{"compound": "crystalline HfYN₂ on amorphous HfO₂, interfacial oxygen 7 nm⁻²", "method": "ML-r²SCAN", "remark": "a learned potential made the glass", "work of adhesion Wad for rigid separation [J/m2]": 4.07}
{"compound": "Al₂GeRuO₈", "space_group": "C2", "method": "ML-r2SCAN and HSE06", "low-frequency dielectric constant": 19.4}
{"compound": "FrBr₂", "space_group": "I4/mmm", "method": "ML-r2SCAN+rVV10", "effective mass (holes) [m_e]": 1.62}
{"compound": "LiPdAs", "space_group": "P6₃/mmc", "system": "(10-10) facet", "method": "ML-r²SCAN", "work function Φ [eV]": 3.82}